| formula | symmetry | method | minimum unscreened plasma energy over polarizations [eV] |
|---|---|---|---|
| Ga6 Zn5 | C2/m, no. 12 | ML-r2SCAN | 5.67 |
| Ba2ReAgN | P4/mmm | ML-r2SCAN | 2.88 |
| C2 Nb2 Sc1 Sn2 Y1 | P-3m1, no. 164 | ML-r2SCAN | 2.03 |
| Cu4 Ni1 Ti1 Zr4 | P-4m2, no. 115 | ML-r2SCAN | 2.15 |
| Au4 Ga3 Mg1 Nb2 Zn4 | P6_3/mmc, no. 194 | ML-r2SCAN | 2.86 |
| As7 Co4 Pb1 | C2, no. 5 | ML-r2SCAN | 1.59 |
| B2 In2 Ru5 Sb1 | Immm, no. 71 | ML-r2SCAN | 2.57 |
| As2 O1 Sc3 | P-3m1, no. 164 | ML-r2SCAN | 2.53 |
| Ag1 O2 Sr1 | Cmmm, no. 65 | ML-r2SCAN | 0.72 |
| YAg9BiPd5 | P42mc | ML-r2SCAN | 3.59 |
| Au1 Mg2 Zn3 | P4/mmm, no. 123 | ML-r2SCAN | 7.30 |
| Ce1 Ga1 Ru1 | C2, no. 5 | ML-r2SCAN | 1.48 |